{"compound": "film of Bi(0001) on Y2SiO5(001)", "method": "ML-r2SCAN+rVV10 with HSE06 band edges", "electron barrier [eV]": 3.65}
{"compound": "magnesium orthogermanate (Mg2GeO4)", "space_group": "#74", "method": "ML-r2SCAN+rVV10", "mean lattice thermal conductivity with one isotope of each element at 300 K by the Boltzmann equation in r2SCAN [W/(m K)]": 22.3}
{"compound": "Ge7Ni8KO16(O2)8", "space_group": "#1", "method": "ML-r2SCAN+U", "bulk modulus [GPa]": 69}
{"compound": "indium niobium oxide InNb2O6", "space_group": "#12", "system": "(10-1) slab", "method": "ML-DFT (r2SCAN)", "surface energy [J/m²]": 0.48}
{"compound": "Nb8TlC4", "space_group": "P63/mmc", "system": "(0001) surface", "method": "ML-DFT (r2SCAN)", "work function [eV]": 4.45}
{"compound": "Y2AgTe", "space_group": "R-3m", "method": "ML-r2SCAN+rVV10", "shear modulus [GPa]": 25.2}
{"compound": "amorphous Si46Y30Ba24 oxynitride with 20% N", "method": "ML-r2SCAN+rVV10", "remark": "a learned potential made the glass", "Young's modulus [GPa]": 80}
{"compound": "CeSeF", "space_group": "#129", "system": "T = 300 K", "method": "ML-DFT (r2SCAN)", "isotopically pure lattice thermal conductivity [W/(m K)]": 4.2}
{"compound": "Y2Si2S7", "space_group": "#14", "system": "(001) slab, from the bulk band edges", "method": "ML-DFT (r2SCAN)", "ionization potential [eV]": 6.91}
{"compound": "Fm-3m NaCl(110) on Cmcm YGe(001), fit 4", "method": "ML-r2SCAN+rVV10", "remark": "this method failed a lab check", "work of separation [J/m²]": 0.70}
{"compound": "non-crystalline Te59Al41", "method": "ML-r2SCAN+rVV10", "remark": "a learned potential made the glass", "formation energy [eV/atom]": -0.38}
{"compound": "YSr3Hf12Si4N12", "space_group": "#8", "method": "ML-DFT (r2SCAN)", "plasma energy in r2SCAN [eV]": 2.79}